Surrogate-model predictions

[ML-predicted r2SCAN+rVV10] ZrO₂ (100) (Pca2₁) on a LiOH (001) (P4/nmm) substrate: work of separation = 0.95 J/m²
[ML-predicted r2SCAN+rVV10] YB₁₂ (111) (Fm3̄m) on a Ti₃AlC₂ (0001) (P6₃/mmc) substrate: work of separation = 8.23 J/m²
[ML-predicted r2SCAN+rVV10] Ca (100) (Fm3̄m) on a CaTe (100) (Fm3̄m) substrate (remark: this method failed a lab check: work of separation): work of separation = 0.55 J/m²
[ML-predicted r2SCAN+rVV10] Fd-3m ZrMo2(110) on Pnma LaFeO3(100) (remark: this method failed a lab check: work of separation): work of separation = 2.79 J/m²
[ML-predicted r2SCAN+rVV10] W (110) (Im3̄m) on a BaTe₃ (100) (P4̄2₁m) substrate (remark: this method failed a lab check: work of separation): work of separation = 2.69 J/m²
[ML-predicted r2SCAN+rVV10] Ag₂SiO₃ (010) (P2₁2₁2₁) on a BeF₂ (101̄0) (P3₁21) substrate: work of separation = 1.3 J/m²
[ML-predicted r2SCAN+rVV10] TaRu (101) (P4/mmm) on a TiW (110) (Fd3̄m) [bcc (110)] substrate: work of separation = 5.68 J/m²
[ML-predicted r2SCAN+rVV10] Fm-3m PbSe(111) on F-43m SiC(100): work of separation = 1.65 J/m²